These calculated values have been blurred a little, so none is exact

At the approximate r2SCAN level, the interstitial Be atom carrying total charge +2 in Y2O3 (bixbyite) shows a migration barrier (in all three dimensions) of 1.85 eV.
At the approximate HSE06 level, a Si vacancy in α-quartz SiO2 (remark: the host may rearrange around v_Si(-2); v_Si(-3) may not be converged) shows a position of the -2/-3 level above the VBM of 5.52 eV.
According to approximate HSE06, a nearest-neighbor pair of carbon at a silicon site and an aluminum atom occupying a silicon site in β-Si3N4 (P63/m) has an association energy for Al_Si(-1) + C_Si(-2) → Al_Si–C_Si(-3) of -0.8 eV.
At the approximate HSE06 level, the 1NN complex of a single Sn atom replacing Ge with the Ga_Ge substitutional defect in Ge-I shows a stabilization energy of the pair in Ga_Ge(-1) + Sn_Ge(0) → Ga_Ge–Sn_Ge(-1) of -0.09 eV.
At the approximate HSE06 level, substitutional C on the O site immediately neighbouring Zr on the Hf sublattice in monoclinic HfO2 (P21/c) shows a pair binding energy at total charge +4 of -0.12 eV.
At the approximate HSE06 level, an O atom occupying a N site next to a V_B vacancy in bulk hexagonal BN (remark: v_B can rearrange into a lower defect) shows a binding energy associated with O_N(+1) + v_B(-2) → O_N–v_B(-1) of 4.95 eV.
At the approximate HSE06 level, Cl on O's site next to a vacancy of O in monoclinic ZrO2 shows a location of ε(+2/+1) above the valence band edge of 3.89 eV.
At the approximate HSE06 level, the La_Zr-Si_Hf pair in HfZrO4 (Pc) (an ordered alloy) (remark: some electrons of Si_Hf(-2) may be the host's own) shows a binding energy for E_F pinned at the conduction band's bottom of -0.63 eV.
At the approximate HSE06 level, a nitrogen atom occupying an oxygen site beside gallium on the aluminum site in α-Al2O3 shows a transition level above valence band (+3/+2) of 1.07 eV.
At the approximate HSE06 level, Sn atom at an interstitial site, q = 0 in AlN (P63mc) (wurtzite) (remark: r2SCAN's barrier changed by +0.33 eV from the smaller supercell to the larger, so it may not be converged in the cell's size) shows an energy barrier for diffusion (excluding formation) (within the (0 0 1) plane) of 1.22 eV.
At the approximate r2SCAN level, interstitial Zn atoms in the 0 charge state in WSe2 (bulk 2H) shows a long-range migration barrier (within the (0 0 1) plane) of 0.93 eV.
At the approximate r2SCAN level, Zn_Ca–V_Ca pair carrying total charge -2 in CaF2 (fluorite-type) shows a migration barrier (in all three dimensions) of 1.8 eV.
At the approximate r2SCAN level, Ta-site Mg with an adjacent Ta vacancy in Ta (bcc) shows a migration barrier (in all three dimensions) of 0.88 eV.
According to approximate HSE06, mobile interstitial Cl with charge -1 in SnO2 (P42/mnm) (rutile) has a rate-limiting migration barrier (along [0 0 1]) of 0.05 eV.
At the approximate HSE06 level, the C_Si-N_C complex in 4H-SiC shows a binding energy for C_Si(0) + N_C(+1) + e⁻ → C_Si–N_C(0) of 1.13 eV.
At the approximate HSE06 level, a nearest-neighbor pair of a vacant oxygen site and fluorine at an oxygen site in rock-salt MgO shows a binding energy (positive if they attract) (F_O(+1) + v_O(+2) → F_O–v_O(+3)) of -1.12 eV.